In0.3125Ga0.6875As0.25Sb0.75/MgSe0.5625S0.4375 heterostructure grown on InP(001) by ML-HSE06 + SOC (remark: this method failed a lab check) → hole barrier from In0.3125Ga0.6875As0.25Sb0.75 into MgS0.4375Se0.5625 2.54 eV
CdTe0.9375S0.0625/Cd0.5Hg0.5Te heterostructure grown on CdTe(110) by ML-HSE06 + SOC (remark: this method failed a lab check) → hole barrier from CdS0.0625Te0.9375 into Hg0.5Cd0.5Te -0.27 eV
Al0.375Ga0.625As0.1875Sb0.8125/InP0.1875As0.8125 heterostructure grown on InP(110) by ML-HSE06 + SOC (remark: this method failed a lab check) → hole barrier from Al0.375Ga0.625As0.1875Sb0.8125 into InAs0.8125P0.1875 0.49 eV
Ga0.1875Al0.8125N/In0.0625Al0.4375Ga0.5N heterostructure grown on GaN(10−10) by ML-HSE06 + SOC (remark: this method failed a lab check) → hole barrier from Al0.8125Ga0.1875N into In0.0625Al0.4375Ga0.5N -0.25 eV
Al0.75Ga0.25As0.1875Sb0.8125/InSb0.25As0.75 heterostructure grown on In0.625Al0.375As(001) by ML-HSE06 + SOC (remark: this method failed a lab check) → hole barrier from Al0.75Ga0.25As0.1875Sb0.8125 into InAs0.75Sb0.25 -0.10 eV
ZnSe/Ga0.5Al0.5As heterostructure grown on GaAs(110) by ML-HSE06 + SOC (remark: this method failed a lab check) → hole barrier from ZnSe into Al0.5Ga0.5As -0.75 eV
GaP0.625As0.375/In0.3125Al0.6875As0.5P0.5 heterostructure grown on Al0.875Ga0.125P(110) by ML-HSE06 + SOC (remark: this method failed a lab check) → hole barrier from GaAs0.375P0.625 into In0.3125Al0.6875As0.5P0.5 0.10 eV
Ga0.1875Al0.8125P/GaP0.9375As0.0625 heterostructure grown on GaAs0.25P0.75(110) by ML-HSE06 + SOC (remark: this method failed a lab check) → hole barrier from Al0.8125Ga0.1875P into GaAs0.0625P0.9375 -0.53 eV
In0.1875Al0.1875Ga0.625Sb/InAs on GaAs(001) by ML-HSE06 + SOC (remark: this method failed a lab check) → hole barrier from In0.1875Al0.1875Ga0.625Sb into InAs 0.81 eV
MgSe0.625S0.375/In0.5Al0.4375Ga0.0625As0.875Sb0.125 heterostructure grown on In0.8125Ga0.1875As(001) by ML-HSE06 + SOC (remark: this method failed a lab check) → hole barrier from MgS0.375Se0.625 into In0.5Al0.4375Ga0.0625As0.875Sb0.125 -1.85 eV
Al0.3125Ga0.6875Sb/GaSb on InAs0.4375P0.5625(110) by ML-HSE06 + SOC (remark: this method failed a lab check) → hole barrier from Al0.3125Ga0.6875Sb into GaSb -0.13 eV
Al0.6875Ga0.3125As0.4375P0.5625/In0.5Ga0.5P0.75Sb0.25 heterostructure grown on InP(001) by ML-HSE06 + SOC (remark: this method failed a lab check) → hole barrier from Al0.6875Ga0.3125As0.4375P0.5625 into In0.5Ga0.5P0.75Sb0.25 -0.37 eV